# Learned estimates of DFT results (not simulated directly)

| Crystal | Space group | Case | Functional | Remark | Result |
|---|---|---|---|---|---|
| a-Zr14.7Nb14Ta1.2Sr1.2O68.8 | - | - | ML-r2SCAN+rVV10 | a learned potential made the glass | modulus of elasticity 100 GPa |
| NaGd2F7 | P3m1, No. 156 | - | ML-HSE | - | estimated Eg 8.89 eV |
| Ag(110)–monolayer α-In2Se3 (octahedral In down) interface | - | - | ML-r2SCAN+rVV10 with HSE06 band edges | this method failed a lab check | electron Schottky barrier -0.57 eV |
| film of LaIr2 on CdSe(000-1) | - | - | ML-r²SCAN | - | interfacial energy γ -0.33 J m⁻² |
| Ga | I41/amd, No. 141 | dilute Cr impurity | ML-r²SCAN | - | dissolution energy from the elemental solute 0.33 eV |
| ordered Ba0.25Sr0.75ClF | P4/nmm, No. 129 | - | ML-vdW-DF3-opt2 | - | formation energy per atom -3.47 eV per atom |
| TiAg2Cu | I4/mmm, No. 139 | - | ML-r²SCAN | - | formation energy per atom 0.07 eV per atom |
| cubic RuAl(100) on top of hexagonal NbN(10-10), fit 2 | - | - | ML-r2SCAN+rVV10 | this method failed a lab check | work of separation W_sep 4.41 J m⁻² |
| BaLa2Y2Tc4 | P42/ncm, No. 138 | - | ML-r²SCAN | - | ħω_p 2.61 eV |
| a-Te17.7Ti15.7O66.7 | - | - | ML-r2SCAN with HSE06's shift | a learned potential made the glass; this method failed a lab check | estimated optical band gap (Tauc) 3.61 eV |
| a-SiO2/a-HfO2 (oxide layer: 50% Rb + 50% Sc) | - | - | ML-r²SCAN | a learned potential made the glass; this method failed a lab check; the HfO2 is largely crystalline | shift in threshold voltage -1.138 V |
| ZnAl2O4 | I-4 | (101) surface | ML-r2SCAN+rVV10 | - | surface energy 1.75 J m⁻² |